Within ML-PBEsol, a LaPdGa3(011) slab [Cmcm] is found to have a work function of 3.98 eV.
a Mn6C(10-11) slab [R-3] was studied in ML-r2SCAN, where its work function equals 3.84 eV.
Within ML-r2SCAN+rVV10, K2CdCl4 [Cmmm] is found to have a shear modulus of 9.1 GPa.
Within ML-HSE06 + SOC, the InxAl1−xAs (x = 0.6875)–In0.375Al0.625As0.75P0.25 heterointerface (substrate: In0.375Al0.625As(001)) (remark: this method failed a lab check) is found to have an electron barrier from the first layer into the second of 0.54 eV.
a Ba5Sb4(001) (Cmce)/InGaSb2(100) (P-4m2) [zincblende (110)] stack was studied in ML-r2SCAN+rVV10 (remark: this method failed a lab check), where its work of separation equals 0.69 J/m².
monolayer MoSSe (S side down) on Sb(0001) was studied in ML-r2SCAN+rVV10 with HSE06 band edges (remark: this method failed a lab check), where its electron barrier equals 0.13 eV.
Within ML-r2SCAN, the (010) surface of B2C17N5 [Cm] is found to have a surface energy of 2.53 J/m².
Y4NiGa [P21/m] was studied in ML-r2SCAN, where its energy of formation equals -0.35 eV per atom.
Within ML-r2SCAN+rVV10, BiSe3 [Im-3m] is found to have an energy of formation of 0.00 eV per atom.
Within ML-r2SCAN+rVV10, the (310) surface of Li2SnSe3 [Cc] is found to have a surface energy of 0.50 J/m².
The K self-interstitial in K4CdAsP [Cm] was studied in ML-r2SCAN with HSE06 band edges (remark: further charges may be stable), where its transition level above valence band (0/-1) equals 1.54 eV.
Within ML-r2SCAN, RbK7Ta8O24 [Pm-3m] is found to have an electronic permittivity of 4.94.
Within ML-r2SCAN+rVV10 with HSE06 band edges, a CuZn(110)/CaO(001) (rock salt type) stack is found to have an electron barrier of 2.93 eV.
Si(111) contacted by FeGe was studied in ML-r2SCAN, where its interface energy equals 1.14 J/m².
Within ML-r2SCAN+rVV10 with HSE06 band edges, Bi2O2Se(103) (I4/mmm) covered by BaAgSb(10-12) (P63/mmc) is found to have a valence offset (film less substrate) of 1.74 eV.
Ag2CdSiTe2S2 [C2] (at 300 K) was studied in ML-r2SCAN, where its isotopically pure lattice thermal conductivity equals 0.57 W/(m K).
Within ML-r2SCAN, Y8AuIn7O24 [P-1] (remark: without LO-TO splitting) is found to have a top optical phonon of 650 cm⁻¹.
Y6Hf3Nb3Mo4Ru8 [P-3] was studied in ML-r2SCAN, where its bulk modulus equals 157 GPa.
Substitutional C on the O site in yttrium chromate(VI) (Y2Cr3O12) [P21/c] was studied in ML-r2SCAN with HSE06 band edges (remark: further charges may be stable), where its transition level above valence band (+1/0) equals 3.03 eV.
Within ML-r2SCAN, amorphous In42Se37Te21 (remark: a learned potential made the glass) is found to have a static dielectric constant of 19.1.
A Mg interstitial defect in ordered In0.125Ga0.875Sb [F-43m] was studied in an ML model of the study of a defect (r2SCAN+rVV10, against HSE06's band edges) (remark: further charges may be stable), where its defect's formation energy in mid-gap, under the growth that favours it equals 1.47 eV.
Within ML-r2SCAN, MgV2O6 [Cmce] is found to have an electronic permittivity by r2SCAN of 3.72.
AgMg2AlS4 [Pna21] was studied in ML-HSE06 with spin-orbit coupling where it matters, averaged at 300 K, over all directions, where its mean hole mass in HSE06 equals 2.94 mₑ.
YSc2InAu12 [I4/mmm] was studied in ML-r2SCAN, where its resistivity at 300 K equals 16.9 μΩ cm.